To the reader: each result here is what a machine-learned model estimates the named functional would give, not a calculation or measurement. Some random noise has been added.

Surrogate HSE06 pair stabilization energy (energy saved by combining two neutral defects into a neutral complex) for the 1NN complex of vanadium at a site normally held by Ge with one H atom in an interstitial position in germanium: about 1.6 eV.
Within the surrogate HSE06 approximation, the binding energy (neutral pair relative to its separate neutral parts, positive if bound) for the first-neighbour pair formed by interstitial Ta and Au at a site normally held by Si in SiGe takes the value 2.0 eV.
Our surrogate HSE06 estimate of the neutral-pair binding energy for the nearest-neighbour pair of Ru substituting for Si and substitutional Bi on the Si site in SiGe, ordered as zinc blende (the real alloy is random) is 1.1 eV.
Within surrogate HSE06, the overall binding energy for the dopant-decorated vacancy InSb2V in germanium (remark: all defects neutral) comes to 4.57 eV.
For SiGe, ordered as zinc blende (the real alloy is random) containing one Sc atom in place of a host Ge atom and a single Co atom replacing Ge as nearest neighbours, the surrogate HSE06 neutral complex binding energy is about 0.74 eV.
